crystal; space group; case; functional; remark; result
Te58K42 glass; -; -; ML-r2SCAN; a learned potential made the glass; static dielectric constant 18.0
(111)-oriented PrScN2 surface; Pmmn; -; ML-r2SCAN; -; surface formation energy 1.20 J/m2
TiO2-Y2O3 glass (molar ratio 87:13); -; -; ML-r2SCAN+rVV10; a learned potential made the glass; formation energy per atom -3.47 eV atom⁻¹
MnFeGeH; P4/nmm; -; ML-PBEsol; -; bulk modulus B0 172 GPa
junction between AlAs and Al0.9375Ga0.0625As0.8125Sb0.1875, strained to GaP (110); -; -; ML-HSE06 + SOC; this method failed a lab check; barrier height for holes going from AlAs to Al0.9375Ga0.0625As0.8125Sb0.1875 -0.45 eV
chromium(III) telluride; R-3; -; ML-r2SCAN; -; predicted electronic band gap 0.00 eV
P-3m1 Sb2Te(0001) on P4/nmm Ba2OTe(001); -; -; ML-r2SCAN+rVV10; this method failed a lab check; ideal work of separation (W_sep) 0.32 J/m2
MgZnTe2; I-42d; (110) surface; ML-r2SCAN; -; surface formation energy 0.35 J/m2